Calculated results with some random noise added

With approximate HSE06, we obtain for substitutional nitrogen on the oxygen site adjacent to substitutional lanthanum on the hafnium site in ferroelectric orthorhombic hafnia a pair binding energy for La<sub>Hf</sub>′ + N<sub>O</sub><sup>•••</sup> -> (La<sub>Hf</sub>–N<sub>O</sub>)<sup>••</sup> (positive if bound) of 0.62 eV. With approximate HSE06, we obtain for substitutional sulfur on the oxygen site adjacent to substitutional arsenic on the silicon site in α-quartz silica a pair binding energy for As<sub>Si</sub>′ + S<sub>O</sub><sup>×</sup> -> (As<sub>Si</sub>–S<sub>O</sub>)′ (positive if bound) of 0.8 eV.